Q: What does ML-DFT-HSE06 give for GaAlMgO₄ in R3m, rhombohedral?
A: The high-frequency dielectric constant is 3.09.

Task: estimate the ML-DFT-HSE06 result for BiF₅ in C2/c, monoclinic.
Answer: high-frequency dielectric constant 2.43

Task: estimate the ML-HSE06, on the structure from r2SCAN result for La₂O₃ in Imma, orthorhombic.
Answer: high-frequency dielectric constant 3.84

Q: What does ML-DFT-r2SCAN give for Ba3BeGe2S6O2 in Cm?
A: The high-frequency dielectric constant is 4.20.

Q: What does ML-DFT-r2SCAN give for Ga₂ZnS₄ in I-4, tetragonal?
A: The clamped-ion permittivity ε∞ computed with the r2SCAN functional is 5.42.

Task: estimate the ML-DFT-HSE06 result for Mg₃Ba₄F₁₄ in P-62m, hexagonal.
Answer: high-frequency dielectric constant 2.23

Q: What does ML-DFT-HSE06 give for Na₂TeO₃ in C2/m, monoclinic?
A: The high-frequency dielectric constant is 3.06.

Q: What does ML-HSE06, on the structure from r2SCANh give for Ta₂Ti₄O₁₃ in Ima2, orthorhombic?
A: The ε∞ (HSE06) is 5.43.

Task: estimate the ML-DFT-r2SCAN result for GaNd₂N₃ in C2/c, monoclinic.
Answer: high-frequency dielectric constant 7.84

Task: estimate the ML-DFT-r2SCAN result for Nb₄Sr₂Li₂O₁₃ in I4/mmm, tetragonal.
Answer: high-frequency dielectric constant 4.81

Q: What does ML-r2SCAN and PBEsol give for KGd₂SiAuS₈ in C2/m, monoclinic?
A: The high-frequency dielectric constant is 6.53.

Task: estimate the ML-DFT-HSE06 result for AgKTe in Pmmn, orthorhombic.
Answer: high-frequency dielectric constant 5.58

Q: What does ML-DFT-r2SCAN give for Ca3IrO5 in P-1?
A: The high-frequency dielectric constant is 6.47.

Task: estimate the ML-r2SCAN+rVV10 and HSE06 result for C6H13N3O9S2 in P-1.
Answer: high-frequency dielectric constant 2.52

Task: estimate the ML-DFT-r2SCAN result for SnAs₂S₂O₃ in P1, triclinic.
Answer: clamped-ion permittivity ε∞ computed with the r2SCAN functional 5.22

Q: What does ML-DFT-r2SCAN give for Li₂TeO₄ in Pbcn, orthorhombic?
A: The clamped-ion permittivity ε∞ computed with the r2SCAN functional is 3.28.

Q: What does ML-DFT-r2SCAN give for In₂Ra₃O₆ in Pmc2₁, orthorhombic?
A: The high-frequency dielectric constant is 4.36.

Task: estimate the ML-DFT-r2SCAN result for Al₂SiTe in I-42d, tetragonal.
Answer: high-frequency dielectric constant 9.8

Q: What does ML-DFT-r2SCAN give for Bi₂HgTi₄La₂O₁₅ in P2₁/c, monoclinic?
A: The high-frequency dielectric constant is 5.90.

Task: estimate the ML-DFT-HSE06 result for Sr₃Li₃Bi₃H₁₀C₆S₁₁ in P1, triclinic.
Answer: high-frequency dielectric constant 4.80

Task: estimate the ML-DFT-HSE06 result for VLiO₃ in C2/c, monoclinic.
Answer: high-frequency dielectric constant 3.32

Task: estimate the ML-DFT-r2SCAN result for C₁₄H₁₃IN₂PdS in P-1, triclinic.
Answer: clamped-ion permittivity ε∞ computed with the r2SCAN functional 3.59

Task: estimate the ML-DFT-r2SCAN result for Li2SnN2 in I-42d.
Answer: high-frequency dielectric constant 5.61

Q: What does ML-DFT-r2SCAN give for Y₃Sr₃N₅ in C2/c, monoclinic?
A: The high-frequency dielectric constant is 6.63.

Task: estimate the ML-DFT-HSE06 result for perovskite RhScO₃.
Answer: high-frequency dielectric constant 6.53

Task: estimate the ML-DFT-HSE06 result for MgGaF5 in Immm.
Answer: high-frequency dielectric constant 1.99

Task: estimate the ML-DFT-HSE06 result for Ga3TiO6 in Cm.
Answer: high-frequency dielectric constant 3.97

Q: What does ML-r2SCAN and r2SCAN+rVV10 give for Si2SnBi2Te8 in P3m1?
A: The high-frequency dielectric constant is 15.8.

Task: estimate the ML-r2SCANh result for GaS in Pnnm, orthorhombic.
Answer: high-frequency dielectric constant 6.40

Q: What does ML-DFT-r2SCAN give for RaBaO₄ in P-4, tetragonal?
A: The high-frequency dielectric constant is 3.42.

Task: estimate the ML-DFT-HSE06 result for Tb₂O₃ in C2/m, monoclinic.
Answer: high-frequency dielectric constant 3.93

Task: estimate the ML-DFT-r2SCAN result for Zr₂Ga₂O₇ in C2/c, monoclinic.
Answer: clamped-ion permittivity ε∞ computed with the r2SCAN functional 3.74